Estimated by a model fitted to DFT

| Formula | Method | Remark | Work of separation [J/m²] |
|---|---|---|---|
| P-4m2 Si3Ge(110) [diamond structure (100)] on P4/nmm BiOI(001) | ML-r²SCAN+rVV10 | - | 0.31 |
| hcp Er(0001)/monoclinic ZnV2O6(001) interface | ML-r²SCAN+rVV10 | this method failed a lab check: work of separation | 3.5 |